Estimates for ideal, clean interfaces

## hexagonal Ru(10-11)/cubic PdCu3(100) interface
ML-r2SCAN+rVV10 results
work of separation: 4.3 J/m²

## tetragonal LuPO4(100)/cubic InAs(110) interface
ML-r2SCAN+rVV10 results
work of separation: 0.8 J/m²

## orthorhombic Ir3Si4(100)/cubic LuRh2(100) interface
ML-r2SCAN+rVV10 results
work of separation: 4.1 J/m²

## Fm-3m NdSe(100) on F-43m SiC(110)
ML-r2SCAN+rVV10 results
remark: this method failed a lab check: work of separation
work of separation: 1.9 J/m²

## P6/mmm AlB2(0001) on F-43m ZnTe(111)B
ML-r2SCAN+rVV10 results
remark: this method failed a lab check: work of separation
work of separation: 0.5 J/m²

## tetragonal HfH2(101)/orthorhombic CuTe(001) interface
ML-r2SCAN+rVV10 results
work of separation: 0.8 J/m²

## cubic V3Sb(100)/trigonal CaIr2P2(10-10) interface
ML-r2SCAN+rVV10 results
remark: this method failed a lab check: work of separation
work of separation: 2.9 J/m²

## rhombohedral Bi(01-15)/orthorhombic Pd3Te2(110) interface
ML-r2SCAN+rVV10 results
work of separation: 1.4 J/m²

## Pnma Ir2Si(100) on I-4 Zr3Te(110)
ML-r2SCAN+rVV10 results
work of separation: 5.9 J/m²

## cubic Ir3Ge7(100)/tetragonal RbN3(112) interface
ML-r2SCAN+rVV10 results
remark: this method failed a lab check: work of separation
work of separation: 0.4 J/m²

## tetragonal ZrS(001)/SiO2(110) [I-42d] interface
ML-r2SCAN+rVV10 results
remark: this method failed a lab check: work of separation
work of separation: 1.3 J/m²

## cubic TaC(100)/chalcopyrite MgGeP2(001) interface
ML-r2SCAN+rVV10 results
remark: this method failed a lab check: work of separation
work of separation: 1.3 J/m²

## Al(111)/Li3PO4(010) stack
ML-r2SCAN+rVV10 results
remark: this method failed a lab check: a work of adhesion's change between two substrates
work of separation: 0.5 J/m²

## Ce(001)/PbWO4(001) stack
ML-r2SCAN+rVV10 results
remark: this method failed a lab check: a work of adhesion's change between two substrates
work of separation: 1.8 J/m²

## P-3m1 ThCu2P2(0001) on P63/mmc MoTe2(0001)
ML-r2SCAN+rVV10 results
work of separation: 0.5 J/m²

## hexagonal Zr5Al3C(0001)/hexagonal Hf5Ge3(0001) interface
ML-r2SCAN+rVV10 results
work of separation: 4.3 J/m²

## cubic CdF2(110)/M'-GdTaO4(001) interface
ML-r2SCAN+rVV10 results
work of separation: 1.5 J/m²

## orthorhombic La3TaO7(100)/orthorhombic CaTiO3(010) interface
ML-r2SCAN+rVV10 results
work of separation: 1.6 J/m²

## C2 Ni5Ge3(100) on Pm-3m TiTc(110)
ML-r2SCAN+rVV10 results
work of separation: 4.1 J/m²

## CsCl-type SmRh(111)/rhombohedral In6WO12(0001) interface
ML-r2SCAN+rVV10 results
remark: this method failed a lab check: work of separation
work of separation: 2.5 J/m²

## tetragonal PrSF(001)/cubic Ge(100) interface
ML-r2SCAN+rVV10 results
work of separation: 0.9 J/m²

## Chevrel-phase Mo3Te4(10-11)/orthorhombic NiSi(001) interface
ML-r2SCAN+rVV10 results
work of separation: 1.4 J/m²

## tetragonal CuAu(110)/rock-salt HoAs(100) interface
ML-r2SCAN+rVV10 results
work of separation: 1.7 J/m²

## fcc Cu(100)/tetragonal MgAs4(100) interface
ML-r2SCAN+rVV10 results
remark: this method failed a lab check: work of separation
work of separation: 1.5 J/m²

## Os(0001)/Ga-terminated Ti2GaC(0001) stack
ML-r2SCAN+rVV10 results
remark: this method has passed no lab check, and failed one on pairs that react
work of separation: 4.2 J/m²

## I4/mmm NbGa3(101) on R-3m KPrO2(10-14)
ML-r2SCAN+rVV10 results
remark: this method failed a lab check: work of separation
work of separation: 0.9 J/m²

## orthorhombic Ti9Se2(100)/rhombohedral RbLuS2(0001) interface
ML-r2SCAN+rVV10 results
remark: this method failed a lab check: work of separation
work of separation: 0.3 J/m²

## tetragonal Ta2Ni(211)/CsCl-type HoHg(110) interface
ML-r2SCAN+rVV10 results
work of separation: 3.1 J/m²

## Al3Sc(111)/Sc-terminated ScB2(0001) stack
ML-r2SCAN+rVV10 results
remark: this method has passed no lab check, and failed one on pairs that react
work of separation: 2.7 J/m²

## hexagonal Mo2GaC(0001)/cubic NbC(100) interface
ML-r2SCAN+rVV10 results
work of separation: 3.9 J/m²

## hexagonal FeSn(20-21)/cubic Nb3Ge(100) interface
ML-r2SCAN+rVV10 results
work of separation: 3.2 J/m²

## P6/mmm TiB2(10-11) on Im-3m Cs(110)
ML-r2SCAN+rVV10 results
work of separation: 0.9 J/m²